crystal  symmetry  system  functional  remark  result
La2ScAg2  P4/mbm, no. 127  -  ML-r²SCAN  -  unscreened plasma frequency 2.5 eV
hexagonal lanthanum fluoride selenide (0001) with a cubic silicon(110) overlayer  -  -  ML-r2SCAN+rVV10 with HSE06 band edges  -  valence-band offset (Si minus LaSeF) 1.3 eV
ordered FeSb0.25As0.75  P21/m, no. 11  -  ML-r²SCAN  -  bulk modulus B0 81 GPa
LaMgNi2Ge2(10-12) surface  P-3m1, no. 164  -  ML-RPBE  -  adsorption energy of atomic hydrogen at the GGA-RPBE level -0.4 eV
amorphous ZnO–SiO2–GeO2 (46 mol% ZnO, 41 mol% SiO2, 13 mol% GeO2)  -  -  ML-r2SCAN+rVV10  a learned potential made the glass  energy of formation ΔEf -2.3 eV/atom
Ta6Nb3Pt  P21/m  -  ML-r²SCAN  -  unscreened plasma frequency 3.6 eV
Fd-3m Si(110) on P2/c Lu2WO6(100), fit 2  -  -  ML-r2SCAN+rVV10 with HSE06 band edges  -  valence-band offset (Si minus Lu2WO6) 3.8 eV
Gd2O2(SO4)  C2/c, no. 15  -  ML-r²SCAN  -  static dielectric constant 14
PmMn9HgSbTe13  P3m1  -  ML-r2SCAN+rVV10  4f levels left out  predicted band gap 0.2 eV
Ba3SnS  R-3m, no. 166  -  ML-r2SCAN and r2SCAN+rVV10  -  static dielectric constant 23
MgHf2ZrN4  Imma, no. 74  -  ML-HSE06  -  predicted band gap 0.0 eV
CuAu(101) on top of TiO2-terminated barium titanate (001)  -  -  ML-r2SCAN+rVV10 with HSE06 band edges  -  Ec − EF at the interface 0.1 eV
SrY3V4O16  P-4m2, no. 115  -  ML-HSE06  -  predicted band gap 0.0 eV
Ta4Nb12Ga3GeB4  I4/mmm, no. 139  -  ML-r²SCAN  -  bulk modulus B0 199 GPa
TlAg3ZrTe4  P-43m, no. 215  -  ML-r2SCAN+rVV10  -  electron effective mass 0.9 m₀
ordered NiGa0.5Al0.5  Fm-3m, no. 225  -  ML-r2SCAN+rVV10  -  formation enthalpy -0.5 eV/atom
amorphous Si0.61Al0.31Ca0.08O1.35N0.28  -  -  an ML model of a learned potential  -  density ρ 2.6 g/cm3
MgHfVN3(40-1) surface  C2/m, no. 12  -  ML-r²SCAN  -  E_surf 1.4 J m-2
indium phosphide–In0.25Al0.5Ga0.25As0.9375Sb0.0625 heterointerface grown on InP(001)  -  -  ML-HSE06+SOC  this method failed a lab check  conduction-band offset (In0.25Al0.5Ga0.25As0.9375Sb0.0625 minus InP) 0.3 eV
trigonal MgBe2N2(0001) with an orthorhombic indium phosphate (010) overlayer  -  -  ML-r2SCAN+rVV10 with HSE06 band edges  -  valence-band offset (InPO4 minus MgBe2N2) -3.0 eV
CuCdAlTe3  Cc  (010) surface, from the bulk band edges  ML-HSE06  -  valence band maximum below the vacuum level 5.3 eV
amorphous Ga55Al45 oxide  -  -  ML-r2SCAN with HSE06's shift  a learned potential made the glass; this method failed a lab check  predicted Tauc band gap 3.9 eV
AlxGa1−xSb (x = 0.5)–GaP1−xSbx (x = 0.875) heterointerface grown on InP(001)  -  -  ML-HSE06+SOC  this method failed a lab check  valence-band offset (Al0.5Ga0.5Sb minus GaP0.125Sb0.875) -0.1 eV
I-42d CuGaTe2(110) on Fd-3m C(110)  -  -  ML-r2SCAN+rVV10 with HSE06 band edges  -  valence-band offset (CuGaTe2 minus C) 0.5 eV
ScPd4RuGa2  P-3m1, no. 164  -  ML-r²SCAN  -  unscreened plasma frequency 3.9 eV
rhombohedral Bi2GeTe4(0001) with an orthorhombic AgCu2PS4(010) overlayer  -  -  ML-r2SCAN+rVV10 with HSE06 band edges  -  valence-band offset (AgCu2PS4 minus Bi2GeTe4) -0.8 eV
AuScO3  Cmmm  Sn on Au's site  ML-r2SCAN with HSE06 band edges  further charges may be stable  (+/0) defect level above the top of the valence band 1.8 eV
C2/c Nb2O5(111) on R-3m RbErS2(10-14), fit 3  -  -  ML-r2SCAN+rVV10 with HSE06 band edges  4f levels left out  valence-band offset (Nb2O5 minus RbErS2) -2.6 eV
CsIn2SiPbO6  P21/c, no. 14  -  ML-r²SCAN  -  static dielectric constant 11
Sr2MgAu2Ga3  Cm, no. 8  -  ML-r²SCAN  -  predicted band gap 0.0 eV
β-(InxGa1−x)2O3 (x = 0.25)–β-AlInxGa1−xO3 (x = 0.5) heterointerface grown on β-Al1.25Ga0.75O3(001)  -  -  an ML model of a dielectric-dependent hybrid+SOC  this method failed a lab check  valence-band offset (β-In0.5Ga1.5O3 minus β-AlIn0.5Ga0.5O3) 0.1 eV
amorphous SiO2–Al2O3–GeO2 (78.5 mol% SiO2, 7.5 mol% Al2O3, 14 mol% GeO2)  -  -  ML-r2SCAN+rVV10  a learned potential made the glass  energy of formation ΔEf -2.8 eV/atom